Properties predicted by machine learning for possibly hypothetical materials:

According to ML-r2SCAN+U, a (0001)-oriented surface of ilmenite-type CoTiO₃ (from the bulk band edges) has an ionization energy of 5.39 eV.

According to ML-r2SCAN, a (110)-oriented surface of Zn₄OS₃ (space group Pmn2₁) (from the bulk band edges) has an ionization energy of 6.30 eV.

According to ML-r2SCAN, the (11-20) surface of Li2Si13C13 (space group R3m) (from the bulk band edges) has an ionization energy of 5.54 eV.

According to ML-HSE06, a (110)-oriented surface of Ni₃V₂O₈ (space group P4₃32) (from the bulk band edges) has an ionization energy of 8.61 eV.

According to ML-HSE06, a (130)-oriented surface of CaTa₂₁Ga₇Co₂₁Si₇As₉ (space group C222₁) (from the bulk band edges) has an ionization energy of 4.67 eV.

At the ML-HSE06 level, a (100)-oriented surface of Al₂V₃Cd₃SiO₁₂ (space group P2₁) (from the bulk band edges) shows an ionization energy of 4.98 eV.

According to ML-r2SCAN, a (0001)-oriented surface of AuCrS₂ (space group R3̄m) (from the bulk band edges) has an ionization energy of 5.08 eV.

According to ML-HSE06, a (101̄2)-oriented surface of CaZrP₂O₈ (space group P3̄m1) (from the bulk band edges) has an ionization energy of 8.82 eV.

According to ML-r2SCAN, a (001)-oriented surface of Rb₅DyO₄ (space group Pbca) (from the bulk band edges) (remark: 4f levels left out) has an ionization energy of 1.94 eV.

According to ML-r2SCAN, a (011̄1)-oriented surface of Fr₂TcF₆ (space group P3̄m1) (from the bulk band edges) has an ionization energy of 6.05 eV.

According to ML-HSE06, the (111) surface of Cs2SnCl6 (space group P21/c) (from the bulk band edges) has an ionization energy of 8.05 eV.

According to ML-r2SCAN, the (100) surface of Ho2MgTiO6 (space group P21/c) (from the bulk band edges) (remark: 4f levels left out) has an ionization energy of 6.63 eV.

According to ML-HSE06, a (100)-oriented surface of Al₂TeS₂ (space group I4₁md) (from the bulk band edges) has an ionization energy of 6.09 eV.

At the ML-r2SCAN+U level, a (101̄)-oriented surface of Sr₂ZrVO₆ (space group P2₁/c) (from the bulk band edges) shows an ionization energy of 4.79 eV.

According to ML-r2SCAN, a (010)-oriented surface of BaBi₂O₆ (space group Fddd) (from the bulk band edges) has an ionization energy of 6.91 eV.

According to ML-HSE06, the (0001) surface of ZnS2O6Cl2 (space group P-3) (from the bulk band edges) has an ionization energy of 8.77 eV.

At the ML-r2SCAN+U level, a (0001)-oriented surface of SrB₂As₃S₂O₈ (space group P3m1) (from the bulk band edges) shows an ionization energy of 6.02 eV.

According to ML-HSE06, a (001)-oriented surface of GaAlBN₃ (space group P2₁) (from the bulk band edges) has an ionization energy of 6.74 eV.

At the ML-HSE06 level, the (101) surface of BeSi2Sb2 (space group F222) (from the bulk band edges) shows an ionization energy of 4.83 eV.

At the ML-r2SCAN+rVV10 level, a (104̄)-oriented surface of TbGeSe₃ (space group P2₁/c) (from the bulk band edges) (remark: 4f levels left out) shows an ionization energy of 5.65 eV.

At the ML-HSE06 level, the (100) surface of Ba2MgWO6 (space group Fm-3m) (from the bulk band edges) shows an ionization energy of 4.82 eV.

According to ML-r2SCAN, a (011̄3)-oriented surface of CaMn(SO₄)₂ (space group P3̄m1) (from the bulk band edges) has an ionization energy of 7.19 eV.

According to ML-HSE06, a (010)-oriented surface of CrZr(PO₄)₂ (space group P2₁/m) (from the bulk band edges) has an ionization energy of 6.09 eV.

At the ML-HSE06 level, a (0001)-oriented surface of CaZrO₃ (space group R3̄) (from the bulk band edges) shows an ionization energy of 5.09 eV.